CoNiV (space group P21/m, no. 11) was studied in ML-r2SCAN, where its compression modulus equals 203 GPa.
a BiMo electrode on amorphous Al2O3, with 2 interfacial O atoms per nm² was studied in ML-r2SCAN (remark: a learned potential made the glass; this method failed a lab check), where its EWF equals 4.53 eV.
Within ML-r2SCAN, a dilute S solute in W (space group Pm-3n) is found to have an enthalpy of solution from the pure element of 2.31 eV.
Within ML-HSE06 + spin-orbit coupling, Al0.75Ga0.25As/In0.875Al0.125As0.5625P0.4375 on GaAs(001) (remark: this method failed a lab check) is found to have a valence band step from In0.875Al0.125As0.5625P0.4375 to Al0.75Ga0.25As of -0.39 eV.